Source of all values: a machine-learned model estimating the named method's output, not calculations or measurements. Some random noise has been added.

Next is a single tungsten interstitial in the interfacial region of ScPd/Ge(001) (remark: an idealized interface), where ML-predicted DFT-r2SCAN puts the energy of segregation (dopant at the optimal interface site minus dopant in the semiconductor) at -3.1 eV.
The ML-predicted DFT-r2SCAN result for the bulk-to-interface segregation energy of one aluminum atom in an interstitial position at the interface between YGe (CrB type) and Ge(001) (remark: an idealized interface) is about -1.7 eV.
System: tin on the Si sublattice in the interfacial region of Ta5Si3/Si(111) (remark: an idealized interface); functional: ML-predicted DFT-r2SCAN; minimum segregation energy (interface minus semiconductor interior, at the most favourable site): -0.5 eV.
The segregation energy per atom (most stable interface position minus a position inside the semiconductor) for the TaB2/SiGe(110) heterointerface hosting interstitial boron (remark: an idealized interface), according to ML-predicted DFT-r2SCAN, is -2.7 eV.
Property: energy of segregation (dopant at the optimal interface site minus dopant in the semiconductor); system: substitutional indium where ZrC meets Ge(110) (remark: an idealized interface); ML-predicted DFT-r2SCAN value: -0.95 eV.
Next is ZrGe (FeB type) on SiGe(001) with tungsten at an interstitial site at the interface (remark: an idealized interface), where ML-predicted DFT-r2SCAN puts the segregation energy (final minus initial energy as the dopant leaves the semiconductor interior for the best interface site) at about -3.18 eV.
The ML-predicted DFT-r2SCAN number for the interface segregation energy (lowest-energy interface site minus semiconductor bulk site) of interstitial carbon at the ScRu/Si(111) interface (remark: an idealized interface) is about -2.9 eV.
The predicted interface segregation energy for interstitial niobium at the interface that Ge(111) forms with ScGe (remark: an idealized interface), using ML-predicted DFT-r2SCAN, is -2.46 eV.
For an interstitial iron atom at the EuSi2 (ThSi2 type)/Ge(110) interface (remark: an idealized interface), ML-predicted DFT-r2SCAN gives the interface segregation energy (lowest-energy interface site minus semiconductor bulk site) as -5.19 eV.
When an interface between VSi2 and Si(110) containing the zinc-on-Si substitution (remark: an idealized interface) is treated with ML-predicted DFT-r2SCAN, the minimum segregation energy (interface minus semiconductor interior, at the most favourable site) is about -1.3 eV.
